# Learned estimates of DFT results (not calculations)

When beryllium thorium niobium oxide (BeThNb2O8) in P2, no. 3 (temp. 300 K) is calculated with ML-r²SCAN, the κ_lat without phonon-isotope scattering is 2.85 W m⁻¹ K⁻¹. When copper zirconium nitride (CuZr2N3) in P63/mcm, no. 193 (temp. 300 K) is calculated with ML-r²SCAN, the κ_lat without phonon-isotope scattering is 10.0 W m⁻¹ K⁻¹. We ran an ML model of a dielectric-dependent hybrid+SOC on the PbTiO3/BiAl0.5Ga0.5O3 heterojunction (substrate: K0.5Na0.5TaO3(001)) (remark: this method failed a lab check) and found that its valence band lineup (PbTiO3 measured from BiAl0.5Ga0.5O3) is 0.42 eV. We ran ML-r2SCAN+rVV10 on glassy 45.1SiO2–22Al2O3–32.9ZnO (mol%) (remark: a learned potential made the glass) and found that its gravimetric density is 3.24 g/cm3. We ran ML-r²SCAN on the (0001) face of Zr3Sn2 intermetallic in P-3m1, no. 164 and found that its work function Φ is 3.43 eV. When silver potassium iodide (AgK3I3) in P4/mmm, no. 123 is calculated with ML-HSEsol (remark: without LO-TO splitting), the highest Γ-point phonon frequency is 157 cm^-1. When Si0.125Ge0.84375Sn0.03125/Zn0.75Cd0.25Se on Ge(110) is calculated with ML-HSE06+SOC (remark: this method failed a lab check), the conduction band lineup (Zn0.75Cd0.25Se measured from Si0.125Ge0.84375Sn0.03125) is -0.11 eV. We ran ML-r2SCAN+rVV10 on PbTe (100) with a SrSb2O6 (10-12) overlayer, fit 2 (remark: this method failed a lab check) and found that its W_sep is 0.64 J m-2. We ran ML-r²SCAN on the HfSi2/Ge (100) interface and found that its γ_int is 0.68 J m-2. We ran ML-r2SCAN+rVV10 on glassy Hf39As28Se28Te5 (remark: a learned potential made the glass) and found that its Young's modulus is 64 GPa. When glassy 39.4Al2O3–54SiO2–6.6Y2O3 (mol%) is calculated with an ML model of a learned potential, the specific mass is 2.84 g/cm3. When Ag2CuPSe4 in P-1 is calculated with ML-r2SCAN+rVV10, the m_h is 1.00 m_0. When glassy Hf21S79 is calculated with ML-r²SCAN (remark: a learned potential made the glass), the static relative permittivity ε_r is 11.0. When a gallium monovacancy in ordered In1.5Ga0.5O3 in R-3, no. 148 (defect formation energy minimized over growth conditions) is calculated with ML-r2SCAN with HSE06 band edges (remark: further charges may be stable), the energy of defect formation with the Fermi level at the gap centre is 6.38 eV. When the In0.5625Al0.3125Ga0.125As/SiSn (3.125% Sn) heterojunction (substrate: Si(001)) is calculated with ML-HSE06+SOC (remark: this method failed a lab check), the conduction band lineup (Si0.96875Sn0.03125 measured from In0.5625Al0.3125Ga0.125As) is -0.17 eV. When glassy 49Nb2O5–39Bi2O3–12Al2O3 (mol%) is calculated with ML-r2SCAN with HSE06's shift (remark: a learned potential made the glass; this method failed a lab check), the estimated optical gap E_opt from Tauc extrapolation is 3.87 eV.